# Predictions of a model fitted to DFT for materials that may not exist (not calculations)

Crystal & Symmetry & System & Functional & Remark & Trap level E$_{t}$ − E$_{v}$ (-/0) [eV] \\
\hline
Ca$_{3}$Si$_{8}$P$_{14}$ & P2$_{1}$/c & C$_{\mathrm{P}}$ & ML-HSE & further charges may be stable & 0.07 \\
Hf$_{2}$N$_{2}$Se & P6$_{3}$/mmc & Tb$_{\mathrm{Hf}}$ & ML-r2SCAN with HSE06 band edges & further charges may be stable; 4f levels left out & 0.00 \\
CaSe & Fm-3m & N on Se's site & ML-HSE & further charges may be stable & 0.93 \\
Mg$_{2}$Al$_{2}$Se$_{5}$ & P$\bar{3}$m1 & Mg$_{\mathrm{Al}}$ & ML-DD-RSH-CAM & further charges may be stable & 0.56 \\
SiAs4Se8 & P-4 & As on Se's site & ML-HSE & further charges may be stable & 0.93 \\
YTeF & P2$_{1}$/m & Zr$_{\mathrm{Y}}$ & ML-r2SCAN with HSE06 band edges & further charges may be stable & 1.86 \\
Na$_{2}$In$_{2}$Bi$_{2}$Sb$_{5}$As & Pm & As$_{\mathrm{Na}}$ & ML-r2SCAN+rVV10 with HSE06 band edges & further charges may be stable & 0.67 \\
GeS & Pnma & Ga$_{\mathrm{Ge}}$ & ML-HSE & further charges may be stable & 0.63 \\
CdSiP$_{2}$ chalcopyrite & - & As$_{\mathrm{Si}}$ & ML-DD-RSH-CAM & further charges may be stable & 1.89 \\
Sr6HfO8 & Fm-3m & Li on Sr's site & ML-DD-RSH-CAM & further charges may be stable & 2.28 \\
Al$_{2}$TeO$_{6}$ & P321 & Vac$_{\mathrm{Al}}$ & ML-HSE & further charges may be stable & 1.74 \\
InAlO3 & P63/mmc & N on O's site & ML-r2SCAN with HSE06 band edges & further charges may be stable & 2.15 \\
SrTe & Fm$\bar{3}$m & Fe$_{\mathrm{Sr}}$ & ML-r2SCAN+rVV10 with HSE06 band edges & further charges may be stable & 1.91 \\
Cu(OH)Br & Pbca & Cl on O's site & ML-r2SCAN with HSE06 band edges & further charges may be stable & 2.01 \\
AgGaSe$_{2}$ & I$\bar{4}$2d & F$_{\mathrm{Se}}$ & ML-HSE & further charges may be stable & 1.21 \\
wurtz-kesterite Ag$_{2}$CdSnS$_{4}$ & - & In$_{\mathrm{Sn}}$ & ML-HSE & further charges may be stable & 0.11 \\
ZnS & F$\bar{4}$3m & Co$_{\mathrm{Zn}}$ & ML-r2SCAN with HSE06 band edges & further charges may be stable & 2.83 \\
Hf$_{3}$S$_{3}$N$_{2}$ & Cm & N$_{\mathrm{i}}$ & ML-r2SCAN with HSE06 band edges & further charges may be stable & 1.02 \\
ordered inverse spinel Mg$_{2}$TiO$_{4}$ & - & Vac$_{\mathrm{Ti}}$ & ML-r2SCAN with HSE06 band edges & further charges may be stable & 1.95 \\
CsLi$_{2}$TlSiO$_{4}$ & Ima2 & Vac$_{\mathrm{Cs}}$ & ML-r2SCAN with HSE06 band edges & further charges may be stable & 0.92 \\
RbTlGa$_{2}$Te$_{3}$ & P2/m & Sr$_{\mathrm{Rb}}$ & ML-HSE & further charges may be stable & 1.27 \\
Li4SrP2 & R-3m & interstitial P & ML-r2SCAN with HSE06 band edges & further charges may be stable & 0.88 \\
Ge(TeO$_{3}$)$_{2}$ & P2$_{1}$/c & F$_{\mathrm{O}}$ & ML-HSE & further charges may be stable & 4.18 \\
Ag$_{3}$AsSe$_{4}$ & Pmn2$_{1}$ & Cr$_{\mathrm{As}}$ & ML-r2SCAN+rVV10 with HSE06 band edges & further charges may be stable & 0.53 \\
Mg$_{3}$WN$_{4}$ & Pmn2$_{1}$ & C$_{\mathrm{N}}$ & ML-HSE & further charges may be stable & 1.73 \\
AuBr & I4$_{1}$/amd & Te$_{\mathrm{Br}}$ & ML-HSE & further charges may be stable & 1.03 \\
Ca3In2Si3O12 & Ia-3d & Sn on In's site & ML-HSE & further charges may be stable & 4.90 \\
YSbSe$_{3}$ & P2$_{1}$/m & F$_{\mathrm{Se}}$ & ML-r2SCAN+rVV10 with HSE06 band edges & further charges may be stable & 1.09 \\
MgAlInTe$_{4}$ & I$\bar{4}$ & Te$_{\mathrm{Mg}}$ & ML-DD-RSH-CAM & further charges may be stable & 1.75 \\
BeB2C2 & P1 & Cr on Be's site & ML-r2SCAN with HSE06 band edges & further charges may be stable & 1.53 \\
BeCdSn$_{2}$As$_{4}$ & I$\bar{4}$ & Pd$_{\mathrm{Sn}}$ & ML-HSE & further charges may be stable & 0.43 \\
AgAlS$_{2}$ & I$\bar{4}$2d & At$_{\mathrm{S}}$ & ML-HSE & further charges may be stable & 2.82 \\